Estimates for ideal, clean interfaces

Within surrogate r2SCAN+rVV10, the orthorhombic Ba$_2$ZnAs$_2$(010)/monoclinic Ga$_2$O$_3$(100) interface is found to have a work of separation of 0.7 J/m².
the rhombohedral KNdTe$_2$(0001)/orthorhombic KO(111) interface was studied in surrogate r2SCAN+rVV10, where its work of separation equals 0.7 J/m².
Within surrogate r2SCAN+rVV10, Cmcm ScGe2(010) on I41/amd YSi2(101) is found to have a work of separation of 2 J/m².
Within surrogate r2SCAN+rVV10, the tetragonal Ta$_2$Ni(110)/body-centered cubic Li(111) interface is found to have a work of separation of 2.8 J/m².
CaF$_2$(111) with an Y(0001) overlayer was studied in surrogate r2SCAN+rVV10 (remark: this method failed a lab check: a work of adhesion's change between two substrates), where its work of separation equals 0.7 J/m².
the orthorhombic PtSi(101)/hexagonal Hf$_5$Ge$_3$(10-10) interface was studied in surrogate r2SCAN+rVV10, where its work of separation equals 3.9 J/m².
Within surrogate r2SCAN+rVV10, Im-3m W(111) on P63/mmc C(0001) is found to have a work of separation of 1 J/m².
the hexagonal Hf(10-10)/orthorhombic ZnGeN$_2$(100) interface was studied in surrogate r2SCAN+rVV10 (remark: this method failed a lab check: work of separation), where its work of separation equals 4.2 J/m².